# Estimates from a network trained on simulations for real and hypothetical materials

## BaSc2Si2O8 (space group P-1, no. 2)
ML-r2SCAN shifted to the HSE06 gap results
photon energy at which the direct absorption coefficient reaches 10 μm⁻¹: 6.90 eV

## K2InPdO4 (space group P2/m, no. 10)
ML-r2SCAN+U shifted to the HSE06 gap results
photon energy at which the direct absorption coefficient reaches 10 μm⁻¹: 2.65 eV

## Ag2MgSn2Cl8 (space group P-1, no. 2)
ML-r2SCAN+rVV10 shifted to the HSE06 gap results
photon energy at which the direct absorption coefficient reaches 10 μm⁻¹: 4.28 eV

## Fr2CsSn3Br3Cl6 (space group C2, no. 5)
ML-r2SCAN+rVV10 shifted to the HSE06 gap results
photon energy at which the direct absorption coefficient reaches 10 μm⁻¹: 2.87 eV